Estimated by a model fitted to DFT

Fd-3m Si(100) covered by P6_3/mmc CuAlO2(10-10) / ML-r2SCAN+rVV10 / work of separation: 0.95 J m-2